- NaScO$_2$ in P6$_3$/mmc: ML-r²SCAN electron polaron binding 245 meV